Estimates from a network trained on simulations for real and hypothetical materials:

We ran ML-HSE06 + spin-orbit coupling on the interface of Ge0.59375Si0.40625 with Ga0.375In0.625P on a (001) Si0.21875Ge0.78125 substrate (remark: this method failed a lab check) and found that its hole barrier from Si0.40625Ge0.59375 into In0.625Ga0.375P is 0.57 eV.

We ran ML-HSE06 + spin-orbit coupling on the interface of Mg0.4375Cd0.5625Te with indium antimonide on a (110) MgTe substrate (remark: this method failed a lab check) and found that its hole barrier from Cd0.5625Mg0.4375Te into InSb is -1.10 eV.

We ran ML-HSE06 + spin-orbit coupling on the interface of Ga0.5In0.5P with In0.125Ga0.875As0.75Sb0.25 on a (001) GaAs substrate (remark: this method failed a lab check) and found that its hole barrier from In0.5Ga0.5P into In0.125Ga0.875As0.75Sb0.25 is -0.90 eV.

We ran ML-HSE06 + spin-orbit coupling on the interface of Zn0.875Cd0.125O with gallium phosphide on a (0001) GaN substrate (remark: this method failed a lab check) and found that its hole barrier from Cd0.125Zn0.875O into GaP is -0.41 eV.

We ran ML-HSE06 + spin-orbit coupling on Si0.5625Ge0.4375/Si0.75Ge0.25 on AlAs(001) (remark: this method failed a lab check) and found that its hole barrier from Si0.5625Ge0.4375 into Si0.75Ge0.25 is 0.11 eV.

When the interface of Ga0.8125In0.1875P with Ga0.9375Al0.0625P on a (001) GaAs substrate is calculated with ML-HSE06 + spin-orbit coupling (remark: this method failed a lab check), the hole barrier from In0.1875Ga0.8125P into Al0.0625Ga0.9375P is -0.04 eV.

We ran ML-HSE06 + spin-orbit coupling on the interface of Ga0.3125Al0.6875P with Ga0.5625Al0.4375As on a (001) GaAs substrate (remark: this method failed a lab check) and found that its hole barrier from Al0.6875Ga0.3125P into Al0.4375Ga0.5625As is -0.47 eV.

We ran ML-HSE06 + spin-orbit coupling on AlN/In0.3125Ga0.6875N on GaN(0001) (remark: this method failed a lab check) and found that its hole barrier from AlN into In0.3125Ga0.6875N is -0.89 eV.

We ran ML-HSE06 + spin-orbit coupling on the interface of Al0.25Ga0.75As0.8125P0.1875 with Cd0.4375Mg0.5625S0.4375Se0.5625 on a (110) GaAs substrate (remark: this method failed a lab check) and found that its hole barrier from Al0.25Ga0.75As0.8125P0.1875 into Cd0.4375Mg0.5625S0.4375Se0.5625 is 1.33 eV.

We ran ML-HSE06 + spin-orbit coupling on the interface of MgTe0.5Se0.5 with zinc selenide on a (110) InAs substrate (remark: this method failed a lab check) and found that its hole barrier from MgSe0.5Te0.5 into ZnSe is -0.31 eV.

We ran ML-HSE06 + spin-orbit coupling on the interface of In0.125Al0.3125Ga0.5625N with In0.3125Al0.4375Ga0.25N on a (0001) GaN substrate (remark: this method failed a lab check) and found that its hole barrier from In0.125Al0.3125Ga0.5625N into In0.3125Al0.4375Ga0.25N is -0.16 eV.

We ran ML-HSE06 + spin-orbit coupling on the interface of Cd0.5Zn0.5Se with silicon on a (001) GaAs substrate (remark: this method failed a lab check) and found that its hole barrier from Zn0.5Cd0.5Se into Si is -0.64 eV.

We ran ML-HSE06 + spin-orbit coupling on MgS0.875Te0.125/ZnS0.125Se0.875 on InP(110) (remark: this method failed a lab check) and found that its hole barrier from MgS0.875Te0.125 into ZnS0.125Se0.875 is -0.63 eV.

When Al0.625Ga0.375N/In0.0625Ga0.9375N on Al0.35Ga0.65N(0001) is calculated with ML-HSE06 + spin-orbit coupling (remark: this method failed a lab check), the hole barrier from Al0.625Ga0.375N into In0.0625Ga0.9375N is -0.55 eV.

We ran ML-HSE06 + spin-orbit coupling on Al0.3125Ga0.6875N/In0.0625Al0.3125Ga0.625N on GaN(0001) (remark: this method failed a lab check) and found that its hole barrier from Al0.3125Ga0.6875N into In0.0625Al0.3125Ga0.625N is -0.08 eV.

When the interface of GaSb0.3125As0.6875 with In0.4375Al0.1875Ga0.375As0.4375Sb0.5625 on a (001) GaAs0.8125Sb0.1875 substrate is calculated with ML-HSE06 + spin-orbit coupling (remark: this method failed a lab check), the hole barrier from GaAs0.6875Sb0.3125 into In0.4375Al0.1875Ga0.375As0.4375Sb0.5625 is -0.32 eV.